Estimated by a model fitted to DFT

| compound | method | remark | work of separation [J/m²] |
|---|---|---|---|
| film of SrSn$_{2}$As$_{2}$ (0001) [R$\bar{3}$m] on ZnAs (001) [Pbca] | ML-r2SCAN+rVV10 | this method failed a lab check: work of separation | 0.5 |
| film of ScF$_{3}$ (100) [Pm$\bar{3}$m] on KF (100) [Fm$\bar{3}$m] | ML-r2SCAN+rVV10 | - | 0.5 |
| P4/mmm TiAlN2(110) [rock salt (100)] on I4/mmm Pt2Si(100) | ML-r2SCAN+rVV10 | - | 2 |
| film of CaSO$_{4}$ (010) [Cmcm] on Ag$_{2}$O (100) [Pn$\bar{3}$m] | ML-r2SCAN+rVV10 | - | 0.7 |
| film of Mo (110) [Im$\bar{3}$m] on BaTiO$_{3}$ (010) [Amm2] | ML-r2SCAN+rVV10 | this method failed a lab check: work of separation | 1.8 |
| P63/mmc Zr(10-10) on Cmmm Nb5B6(010) | ML-r2SCAN+rVV10 | - | 4.7 |
| P63/mmc Tc(0001) on Pna21 ZnCl2(110) | ML-r2SCAN+rVV10 | this method failed a lab check: work of separation | 1 |
| film of Pd$_{13}$Te$_{3}$ (111) [Fd$\bar{3}$m] on CaGa$_{4}$O$_{7}$ (20$\bar{1}$) [C2/c] | ML-r2SCAN+rVV10 | this method failed a lab check: work of separation | 1.7 |
| film of LuIr$_{2}$ (110) [Fd$\bar{3}$m] on TaN (11$\bar{2}$0) [P$\bar{6}$2m] | ML-r2SCAN+rVV10 | - | 3 |
| Sc(0001) on NiSi(210) (MnP structure) | ML-r2SCAN+rVV10 | this method has passed no lab check, and failed one on pairs that react | 3.8 |
| film of Nb (110) [Im$\bar{3}$m] on CaBr$_{2}$ (110) [Pnnm] | ML-r2SCAN+rVV10 | this method failed a lab check: work of separation | 0.6 |
| P-6m2 TaN(10-11) on Fm-3m Pt(110) | ML-r2SCAN+rVV10 | - | 5.5 |